Formula; Functional; Remark; Result
amorphous Co88Nb12 oxide; ML-r²SCAN+rVV10; a learned potential made the glass; formation energy -1.82 eV/atom
Fm-3m BaTe(100) on P63/mcm Y5Si3(0001); ML-r²SCAN+rVV10; this method failed a lab check; work of separation 1.01 J/m²